Surrogate-model predictions

surrogate r2SCAN+rVV10 gives orthorhombic YCuS₂(001) grown on scheelite-type SrZnF₄(112) an ideal work of separation of 0.63 J/m².
surrogate r2SCAN+rVV10 gives Fm-3m Cu(100) on Pm-3m ScRh3(100) an ideal work of separation of 4.06 J/m².